ML-DFT-r2SCAN gives SnPbO$_2$F$_4$ (C2/m) an estimated energy band gap of 1.7 eV.
ML-r²SCAN+rVV10 predicts that SnTaGeO$_6$ (R$\bar{3}$m) has an estimated energy band gap of 0.0 eV.
ML-DFT-r2SCAN predicts that W$_4$Gd$_4$SiO$_{20}$ (I4$_1$/a) has an estimated energy band gap of 4.1 eV.
ML-DFT-r2SCAN gives Au$_2$Mn$_9$Sb (P4/mmm) an estimated energy band gap of 0.0 eV.